Estimated by a model fitted to DFT

YCu5(0001) with a PtIn2(111) overlayer; ML-predicted r²SCAN+rVV10; work of interfacial separation 2.14 J m-2
P63/mmc Ta2GaC(0001) on Pnma ZrGe(110); ML-predicted r²SCAN+rVV10; work of interfacial separation 3.56 J m-2